Machine-learning estimates, not calculations

When Cu₃Au(110) deposited on Si₃Ge(110) [diamond structure (100)] is calculated with ML-predicted r²SCAN+rVV10 (remark: this method failed a lab check: work of separation), the work of interfacial separation is 2.7 J m⁻².